Learned estimates of DFT results for known or invented materials.

compound  space group  functional  mean electron mass [electron masses]
K₄PoO₄  No. 2  ML-DFT-r2SCAN  5
InBi₃S₆  No. 8  ML-HSE06 with spin-orbit coupling where it matters, over all directions  0.4
anhydrous cadmium sulfate  No. 31  ML-DFT-r2SCAN  0.5
Ag₂HgSiSeS₃  No. 8  ML-r²SCAN+rVV10  0.18
RbZn₂InS₄  No. 23  ML-r²SCAN+rVV10  0.3
LaLu₆In₅O₁₈  No. 8  ML-DFT-r2SCAN  0.4
Th₉H₁₄C₉N₂Cl₄O₂  No. 2  ML-r²SCAN+rVV10  5
LiBaGaS₃  No. 14  ML-DFT-r2SCAN  0.6
CaB₂O₄N₄H₆  No. 14  ML-r²SCAN+rVV10  1.7
Sr₅Ga₃H₁₅I₃Br  No. 148  ML-DFT-r2SCAN  0.7
Pb4SnSe5  R-3m  ML-r²SCAN+rVV10  0.16
C₆H₁₃N₃O₉W₂  No. 2  ML-r²SCAN+rVV10  12
SnOsCl₆  No. 15  ML-r²SCAN+rVV10  10
C10H16CaCuO10  P-1  ML-r²SCAN+rVV10  30
ScPb₄O₂F₇  No. 4  ML-DFT-r2SCAN  0.8
K₃Rb₉Pu₃Mo₂O₂₀  No. 2  ML-r²SCAN+U  19